# Surrogate-model predictions for known or invented materials (not calculations)

SeTaV (space group #129); ML-r2SCAN meta-GGA; plasma frequency 2.67 eV
Ni2Pt3Zn6 (space group #65); ML-r2SCAN meta-GGA; plasma frequency 5.52 eV